Machine-learned estimates follow: all values approximate what the named method would give, and none is a calculation or measurement. Some random noise has been added.

In the case of Cr(110) on B-type pentoxide-type Ta2O5(111) with 9.0e14 O atoms per square centimetre where the two meet (remark: this method failed a lab check: a work of adhesion's change between two substrates), the separation energy per unit area (after relaxation, impurity kept on the side that minimizes the energy) from ML-predicted r2SCAN+rVV10 is about 1.04 J/m2.
The value we adopt for the ML-predicted r2SCAN relaxed separation work (lower of the values for leaving the impurity on the film or on the substrate) of an overlayer of Ti(0001) on Sr-ended orthorhombic perovskite-type SrHfO3(010) with 1/2 ML of F at the buried interface (remark: not checked against measurements) is 1.4 J/m².
This section concerns α-MoB-type WB(112) covered first with 9.5 atoms of Cl per square nanometre and then with NiAl(110) (remark: this method has passed no lab check, and failed one on pairs that react), whose relaxed film-substrate work of separation in ML-predicted r2SCAN+rVV10 is 0.70 J/m2.
Estimated relaxed separation work (lower of the values for leaving the impurity on the film or on the substrate) for the Ir(111)/corundum-type Al2O3(01-12) junction incorporating 6.2 atoms of Cl per square nanometre (remark: this method failed a lab check: a work of adhesion's change between two substrates) (ML-predicted r2SCAN+rVV10): 0.6 J/m².
The ML-predicted r2SCAN+rVV10 prediction for the relaxed film-substrate work of separation of the Re(0001)/MnP-type PdSi(011) stack with 3.2 atoms of B per square nanometre between the layers (remark: this method has passed no lab check, and failed one on pairs that react) is about 3.6 J/m².
For the interfacial work of separation (both surfaces relaxed, impurity retained by the one that binds it more strongly) for a film of Ni(001) on Mg-ended KMgF3(001) (cubic perovskite structure) with 1/4 ML of Si at the interface (remark: this method failed a lab check: a work of adhesion's change between two substrates), the ML-predicted r2SCAN+rVV10 value is about 0.7 J/m2.
For the relaxed separation work of W(110) on TaN-ended tungsten carbide-type TaN(10-11) with 5.6 atoms/nm² of Mg where the two meet (remark: this method has passed no lab check, and failed one on pairs that react), ML-predicted r2SCAN+rVV10 yields 2.8 J/m2.
